| Crystal | Symmetry | Case | Functional | Remark | Result |
|---|---|---|---|---|---|
| Hf₃Sc/a-Al₂O₃ | - | - | ML-r²SCAN | a learned potential made the glass; this method failed a lab check | effective work function 3.6 eV |
| Fm-3m NiO(100) on F-43m ZnTe(110) | - | - | ML-r²SCAN+rVV10 with HSE06 band edges | - | valence offset (film less substrate) -0.3 eV |
| CoSi₂(110) contact to 1L-BiOI | - | - | ML-r²SCAN+rVV10 | - | unrelaxed work of separation 0.3 J/m² |
| orthorhombic magnesium molybdenum oxide Mg₂MoO₅ (010) | #63 | - | an ML model of the study of adsorption in HSE06+D4 (starting from r²SCAN's structures) | - | adsorption energy of H by HSE06+D4 -0.7 eV |
| cubic SnGeF₆ | #225 | neutral vacancy on the F sublattice (V_F), F-rich | ML-r²SCAN | - | formation energy 4.4 eV |
| monoclinic BiCu₂SbS₄ (010) | #8 | - | ML-r²SCAN | - | surface energy 0.4 J/m² |
| HfZrSi | Fmmm | - | ML-r²SCAN | - | estimated band gap 0.0 eV |
| C16H12O5S | P-1 | - | ML-r²SCAN | - | static dielectric constant 4.1 |
| triclinic lithium calcium molybdenum selenide Li₂CaMo₆Se₈ (1-10) | #2 | - | ML-r²SCAN+rVV10 | - | surface energy 0.6 J/m² |
| monoclinic Rb₂PuReAg₂O₈ (102) | #4 | from the bulk band edges | ML-HSE | - | ionization energy 5.7 eV |
| amorphous Ti0.7Nd0.3O1.85 on monolayer MoS2 | - | - | ML-r²SCAN with hybrid band edges | a learned potential made the glass; this method failed a lab check; 4f levels left out | electron barrier 1.5 eV |
| interface of β-Al₁.₂₅In₀.₂₅Ga₀.₅O₃ with β-Al₀.₇₅In₀.₂₅GaO₃ grown on β-Al₀.₅Ga₁.₅O₃(001) | - | - | an ML model of a dielectric-dependent hybrid + spin-orbit coupling | this method failed a lab check | electron barrier from the first layer into the second -0.2 eV |